Within ML-r²SCAN with HSE06's shift, non-crystalline La₀.₉Hf₀.₁O₁.₁₆₆N₀.₂₅₆ (remark: a learned potential made the glass; this method failed a lab check) is found to have an estimated E_g (Tauc) of 3.20 eV.
amorphous La40Nb38Ba22 oxide was studied in ML-r²SCAN with HSE06's shift (remark: a learned potential made the glass; this method failed a lab check), where its estimated E_g (Tauc) equals 4.82 eV.
Within ML-r²SCAN with HSE06's shift, non-crystalline Si₀.₆₂Zr₀.₂₉B₀.₀₉O₁.₁₉N₀.₅₁ (remark: a learned potential made the glass; this method failed a lab check) is found to have an estimated E_g (Tauc) of 4.07 eV.
non-crystalline P₃₇Ge₅₉Se₄ was studied in ML-r²SCAN with HSE06's shift (remark: a learned potential made the glass; this method failed a lab check), where its estimated E_g (Tauc) equals 0.58 eV.
amorphous Si56Te28Al16 oxide was studied in ML-r²SCAN with HSE06's shift (remark: a learned potential made the glass; this method failed a lab check), where its estimated E_g (Tauc) equals 4.20 eV.
Within ML-r²SCAN with HSE06's shift, non-crystalline 56SiO₂-35CaO-9GeO₂ (mol%) (remark: a learned potential made the glass; this method failed a lab check) is found to have an estimated E_g (Tauc) of 5.90 eV.
non-crystalline Ag₂₃Ge₂₀Sb₅Te₅₂ was studied in ML-r²SCAN with HSE06's shift (remark: a learned potential made the glass; this method failed a lab check), where its estimated E_g (Tauc) equals 0.43 eV.
non-crystalline 27.3Al₂O₃-48.5ZrO₂-14.4La₂O₃-9.8Nb₂O₅ (mol%) was studied in ML-r²SCAN with HSE06's shift (remark: a learned potential made the glass; this method failed a lab check), where its estimated E_g (Tauc) equals 4.69 eV.
non-crystalline 55SnO₂-45SiO₂ (mol%) was studied in ML-r²SCAN with HSE06's shift (remark: a learned potential made the glass; this method failed a lab check), where its estimated E_g (Tauc) equals 3.34 eV.
Within ML-r²SCAN with HSE06's shift, non-crystalline Si₀.₆₇Lu₀.₂₇Al₀.₀₆O₀.₇₃₄N₀.₇₃₄ (remark: a learned potential made the glass; this method failed a lab check) is found to have an estimated E_g (Tauc) of 4.67 eV.
Within ML-r²SCAN with HSE06's shift, non-crystalline 39.9Nb₂O₅-44.8SiO₂-15.4TiO₂ (mol%) (remark: a learned potential made the glass; this method failed a lab check) is found to have an estimated E_g (Tauc) of 4.35 eV.
amorphous In59Zn22Ge19 oxide was studied in ML-r²SCAN with HSE06's shift (remark: a learned potential made the glass; this method failed a lab check), where its estimated E_g (Tauc) equals 2.28 eV.
non-crystalline Sb₁₇Zr₁₂S₄₈Te₂₃ was studied in ML-r²SCAN with HSE06's shift (remark: a learned potential made the glass; this method failed a lab check), where its estimated E_g (Tauc) equals 1.11 eV.
non-crystalline 78PbO-22ZnO (mol%) was studied in ML-r²SCAN with HSE06's shift (remark: a learned potential made the glass; this method failed a lab check), where its estimated E_g (Tauc) equals 2.59 eV.
non-crystalline 31.9Al₂O₃-51.9SiO₂-16.3La₂O₃ (mol%) was studied in ML-r²SCAN with HSE06's shift (remark: a learned potential made the glass; this method failed a lab check), where its estimated E_g (Tauc) equals 6.47 eV.
non-crystalline Al₀.₇Mg₀.₃O₀.₆₆₁N₀.₄₅₉ was studied in ML-r²SCAN with HSE06's shift (remark: a learned potential made the glass; this method failed a lab check), where its estimated E_g (Tauc) equals 3.91 eV.
Within ML-r²SCAN with HSE06's shift, amorphous Hf56Mo34Si10 oxide (remark: a learned potential made the glass; this method failed a lab check) is found to have an estimated E_g (Tauc) of 4.03 eV.
Within ML-r²SCAN with HSE06's shift, non-crystalline 59.5TeO₂-32.4ZrO₂-8.1Al₂O₃ (mol%) (remark: a learned potential made the glass; this method failed a lab check) is found to have an estimated E_g (Tauc) of 3.85 eV.
non-crystalline 26.6B₂O₃-17.3Al₂O₃-31.7ZnO-24.5CaO (mol%) was studied in ML-r²SCAN with HSE06's shift (remark: a learned potential made the glass; this method failed a lab check), where its estimated E_g (Tauc) equals 4.86 eV.
non-crystalline Si₄₉Ga₉Se₂₆Te₁₆ was studied in ML-r²SCAN with HSE06's shift (remark: a learned potential made the glass; this method failed a lab check), where its estimated E_g (Tauc) equals 1.32 eV.
non-crystalline Ti₀.₆W₀.₄O₀.₇₈₁N₁.₀₇₉ was studied in ML-r²SCAN with HSE06's shift (remark: a learned potential made the glass; this method failed a lab check), where its estimated E_g (Tauc) equals 2.84 eV.
amorphous C43Sr29B28 oxide was studied in ML-r²SCAN with HSE06's shift (remark: a learned potential made the glass; this method failed a lab check), where its estimated E_g (Tauc) equals 6.36 eV.
Within ML-r²SCAN with HSE06's shift, non-crystalline Si₀.₅₆Al₀.₃₅B₀.₀₉O₀.₇₁₂N₀.₇₁₂ (remark: a learned potential made the glass; this method failed a lab check) is found to have an estimated E_g (Tauc) of 5.09 eV.
Within ML-r²SCAN with HSE06's shift, amorphous Ir51La49 oxide (remark: a learned potential made the glass; this method failed a lab check) is found to have an estimated E_g (Tauc) of 3.69 eV.
non-crystalline 68.1Al₂O₃-20.2HfO₂-11.8SiO₂ (mol%) was studied in ML-r²SCAN with HSE06's shift (remark: a learned potential made the glass; this method failed a lab check), where its estimated E_g (Tauc) equals 5.99 eV.
Within ML-r²SCAN with HSE06's shift, non-crystalline Sb₁₉Ge₁₂S₅₆Se₁₃ (remark: a learned potential made the glass; this method failed a lab check) is found to have an estimated E_g (Tauc) of 1.98 eV.
Within ML-r²SCAN with HSE06's shift, non-crystalline Ge₂₄Se₄₀Al₃₆ (remark: a learned potential made the glass; this method failed a lab check) is found to have an estimated E_g (Tauc) of 1.53 eV.
Within ML-r²SCAN with HSE06's shift, amorphous Al51Co27Ta22 oxide (remark: a learned potential made the glass; this method failed a lab check) is found to have an estimated E_g (Tauc) of 4.49 eV.
non-crystalline Ge₃₂Sb₁₄Te₃₃S₂₁ was studied in ML-r²SCAN with HSE06's shift (remark: a learned potential made the glass; this method failed a lab check), where its estimated E_g (Tauc) equals 0.65 eV.
Within ML-r²SCAN with HSE06's shift, non-crystalline 61.8GeO₂-21.2Nb₂O₅-17HfO₂ (mol%) (remark: a learned potential made the glass; this method failed a lab check) is found to have an estimated E_g (Tauc) of 4.63 eV.
non-crystalline Si₀.₉₆Ti₀.₀₄O₀.₂₅₅N₁.₁₆₃ was studied in ML-r²SCAN with HSE06's shift (remark: a learned potential made the glass; this method failed a lab check), where its estimated E_g (Tauc) equals 3.61 eV.
Within ML-r²SCAN with HSE06's shift, amorphous Si50K34B16 oxide (remark: a learned potential made the glass; this method failed a lab check) is found to have an estimated E_g (Tauc) of 6.20 eV.